Estimates, from a fitted model

For each compound: ML-estimated thermal conductivity k [W/(m K)]; ML-estimated shear modulus [GPa]; ML-estimated Debye temperature θ_D [K]
Hf2CN4, 5.2, 34.9, 290
CrBa2P5O16, 2.2, 31.9, 395
osmium tetrafluoride, 3.1, 17.0, 223
SiGeTe3, 1.3, 12.3, 164
W2InCsO8, 2.5, 18.0, 228
Pd5Gd12Sb, 3.3, 20.9, 177
InSmS3, 1.1, 31.5, 274
Ag3KO2, 1.0, 11.6, 173